Output of a DFT surrogate for materials that may not exist (not simulated directly):

We ran ML-r2SCAN meta-GGA on AlScSe3 in R-3c and found that its high-frequency dielectric constant ε∞ (r2SCAN) is 7.7. We ran ML-r2SCAN meta-GGA on Al3Cd5Te7As3 in Pca2_1 and found that its high-frequency dielectric constant ε∞ (r2SCAN) is 9. When Ca26Hg(O2)27 in I4/mmm is calculated with ML-HSE06 hybrid DFT, the electronic dielectric constant is 3.1. We ran ML-r2SCAN meta-GGA on Mg2OS in Pmmn and found that its high-frequency dielectric constant ε∞ (r2SCAN) is 4.2. When BeCoCr4O8 in F-43m is calculated with ML-HSE06 hybrid DFT, the electronic dielectric constant is 4.5. When CsSiAsTe in C2/c is calculated with ML-HSE06 hybrid DFT, the electronic dielectric constant is 5.3. When KGe3TaO9 in P-6c2 is calculated with ML-r2SCAN meta-GGA, the high-frequency dielectric constant ε∞ (r2SCAN) is 3.0. We ran ML-r2SCAN meta-GGA on CaMgSbI in R-3m and found that its high-frequency dielectric constant ε∞ (r2SCAN) is 5.9. We ran ML-HSE06 hybrid DFT on Y2SiO5 in C2/c and found that its electronic dielectric constant is 3.1. When AgNb3O8 in P2_1/m is calculated with ML-r2SCAN meta-GGA, the high-frequency dielectric constant ε∞ (r2SCAN) is 5.4. We ran ML-r2SCAN meta-GGA on C8H6Cl2O2 in P-1 and found that its high-frequency dielectric constant ε∞ (r2SCAN) is 2.9. When Na2Ti4AlGaO12 in P63mc is calculated with ML-r2SCAN meta-GGA, the high-frequency dielectric constant ε∞ (r2SCAN) is 4.4. When PbFe2GeO6 in R3 is calculated with ML-r2SCAN meta-GGA, the high-frequency dielectric constant ε∞ (r2SCAN) is 6.0. When Ni2Sr2O7 in P-4 is calculated with ML-HSE06 hybrid DFT, the electronic dielectric constant is 4.8. When BaSrOTe in P6_3mc is calculated with ML-r2SCAN and r2SCAN+rVV10, the electronic dielectric constant is 4.8. When C10H8CoN8O2 in P-1 is calculated with ML-HSE06 hybrid DFT, the electronic dielectric constant is 3.0.